Surrogate-model predictions

1. Ni(111)/B-terminated CuAl2-structured W2B(001) interface: ML-estimated r2SCAN+rVV10 (remark: this method has passed no lab check, and failed one on pairs that react) separation work 4.66 J/m^2
2. Ag(111)/valentinite-structured Sb2O3(100) interface: ML-estimated r2SCAN+rVV10 (remark: this method failed a lab check: a work of adhesion's change between two substrates) separation work 0.34 J/m^2
3. cubic V3Ge(100) covered by B2 PrCd(111): ML-estimated r2SCAN+rVV10 ideal work of separation (W_sep) 2.72 J/m^2
4. orthorhombic Sr2Sn(101) covered by fcc Cu(110): ML-estimated r2SCAN+rVV10 (remark: this method failed a lab check: work of separation) ideal work of separation (W_sep) 1.88 J/m^2
5. In(101)/Ta-terminated CuAl2-structured Ta2B(001) interface: ML-estimated r2SCAN+rVV10 (remark: this method has passed no lab check, and failed one on pairs that react) separation work 2.6 J/m^2
6. cubic SrF2(110) covered by t-HfO2(100): ML-estimated r2SCAN+rVV10 ideal work of separation (W_sep) 1.17 J/m^2
7. tetragonal Nb4N5(100) covered by Fe2P-type Pd2Si(10-10): ML-estimated r2SCAN+rVV10 ideal work of separation (W_sep) 2.19 J/m^2
8. P4/mmm NbRu(101) on Pm-3m SrHg(110): ML-estimated r2SCAN+rVV10 ideal work of separation (W_sep) 2.2 J/m^2
9. hexagonal TaB2(10-11) covered by orthorhombic Ta5B6(111): ML-estimated r2SCAN+rVV10 ideal work of separation (W_sep) 3.62 J/m^2
10. monoclinic Pt3Si(10-1) covered by rhombohedral Bi(01-12): ML-estimated r2SCAN+rVV10 ideal work of separation (W_sep) 1.78 J/m^2
11. rhombohedral B6P(10-11) covered by CrVO4-type InVO4(001): ML-estimated r2SCAN+rVV10 ideal work of separation (W_sep) 3.1 J/m^2
12. orthorhombic KAs(010) covered by hexagonal Hf(10-11): ML-estimated r2SCAN+rVV10 (remark: this method failed a lab check: work of separation) ideal work of separation (W_sep) 1.56 J/m^2
13. cubic LiCl(100) covered by cubic Laves phase MgCu2(100): ML-estimated r2SCAN+rVV10 (remark: this method failed a lab check: work of separation) ideal work of separation (W_sep) 0.46 J/m^2
14. fcc Cu(111) covered by cubic MgPd(110): ML-estimated r2SCAN+rVV10 ideal work of separation (W_sep) 2.89 J/m^2
15. monoclinic V2Se9(110) covered by hexagonal PdTe(10-10): ML-estimated r2SCAN+rVV10 (remark: this method failed a lab check: work of separation) ideal work of separation (W_sep) 0.4 J/m^2
16. Cu3Au-type HfIr3(111) covered by hexagonal Ru(10-11): ML-estimated r2SCAN+rVV10 ideal work of separation (W_sep) 5.85 J/m^2